# Estimates from a network trained on simulations for materials that may not exist (not first-principles results)

With ML-r2SCAN meta-GGA, we obtain for SrZn2Sn2O7 (space group I4/mmm, No. 139) an E_f of -1.95 eV/atom.